A fitted model's guesses (not simulated directly).

ML-r2SCAN run on AlPtRuTi (space group I-4m2) finished: formation energy with spin-orbit coupling = -0.98 eV/atom
ML-r2SCAN run on CaAu8Al2 (space group C2/m) finished: formation energy with spin-orbit coupling = -0.39 eV/atom
ML-r2SCAN run on W3Ti2Si4 (space group P21/c) finished: formation energy with spin-orbit coupling = -0.48 eV/atom
ML-r2SCAN run on OsRb3H7 (space group Fmm2) finished: formation energy with spin-orbit coupling = -0.31 eV/atom
ML-r2SCAN+rVV10 run on Bi2RhCa6 (space group P-62m) finished: formation energy with spin-orbit coupling = -0.69 eV/atom
ML-r2SCAN run on Rh2PaBa3O9 (space group P-3m1) finished: formation energy with spin-orbit coupling = -2.55 eV/atom
ML-r2SCAN run on Ge6C5F (space group C2/m) finished: formation energy with spin-orbit coupling = 0.02 eV/atom
ML-r2SCAN run on PtReFe3Y (space group R3m) finished: formation energy with spin-orbit coupling = -0.20 eV/atom
ML-r2SCAN run on Y2Rh2Ca (space group C2/m) finished: formation energy with spin-orbit coupling = -0.63 eV/atom
ML-r2SCAN run on Zn2Pt2Er (space group I4/mmm) finished: formation energy with spin-orbit coupling = -0.86 eV/atom
ML-r2SCAN run on Sc3PdGa2 (space group P4/mmm) finished: formation energy with spin-orbit coupling = -0.75 eV/atom
ML-r2SCAN run on InPd6Cr (space group P4/mmm) finished: formation energy with spin-orbit coupling = -0.32 eV/atom
ML-r2SCAN run on Dy7Si16Ir7Pt (space group C2221) finished: formation energy with spin-orbit coupling = -0.97 eV/atom
ML-r2SCAN+rVV10 run on AgLaBaSSe2 (space group Cmcm) finished: formation energy with spin-orbit coupling = -1.91 eV/atom
ML-r2SCAN+rVV10 run on Cs2ThBr4I2 (space group C2/m) finished: formation energy with spin-orbit coupling = -1.95 eV/atom
ML-r2SCAN run on PdIrTiHf (space group F-43m) finished: formation energy with spin-orbit coupling = -0.77 eV/atom